ML-DFT-r2SCAN predicts that triclinic Ga4In2CdAs4Se6 (P-1) has an average LTC at 300 K excluding isotope scattering, from r2SCAN Boltzmann transport calculations of 2.40 W/mK.

ML-HSE06 on a learned potential's paths predicts that vacancy-mediated Ag self-diffusion in rhombohedral InAgO2 (R-3m) (ion charge: 1, path: the easiest) has an Em of 0.52 eV.